Estimated by a model fitted to DFT

Crystal & Symmetry & Case & Method & Result \\
\hline
Ga2O3 & C2/m & As_O-V_O pair [-1], β-phase & ML-estimated r2SCAN & activation energy for migration 3.68 eV \\
3C-SiC & - & Mo atom at an interstitial site with charge +2 & estimated HSE06 & migration energy 2.63 eV \\
CaF2 & Fm-3m & B(i)^+1, fluorite-type & ML-predicted r2SCAN & activation energy for migration 0.96 eV \\
InP & F-43m & +2 state of the N interstitial, zinc-blende & surrogate HSE06 & diffusion barrier 1.61 eV \\
TiO2 & P42/mnm & interstitial phosphorus diffusion, rutile, charge +3 & ML-estimated HSE06 & long-range migration barrier 1.44 eV \\
MoS2 & P63/mmc & mobile interstitial Re in the +2 charge state, bulk 2H & ML-predicted HSE06 & hopping barrier for long-range diffusion 1.33 eV \\
zinc-blende ZnSe & - & Sn on interstitial sites, q = +2 & ML-predicted r2SCAN & energy barrier for diffusion (excluding formation) 1 eV \\
WC-type TaN & - & Li_N bound to a nearest-neighbour N vacancy & estimated r2SCAN & hopping barrier for long-range diffusion 3.98 eV \\
ZnTe & - & As_Te with a neighbouring V_Te with charge +1, zinc-blende & ML-HSE06 & migration barrier 1.55 eV \\
In2O3 & - & Si on interstitial sites in charge state +2, bixbyite & ML-predicted r2SCAN & kinetic barrier to long-range diffusion 1.6 eV \\
ZrO2 & P42/nmc & Cu migration by the interstitial mechanism, tetragonal, charge 0 & ML-r2SCAN & energy barrier for diffusion (excluding formation) 1.42 eV \\
Si & Fd-3m & -2 state of Si-site C with an adjacent Si vacancy, diamond-cubic & ML-predicted r2SCAN & kinetic barrier to long-range diffusion 2.53 eV \\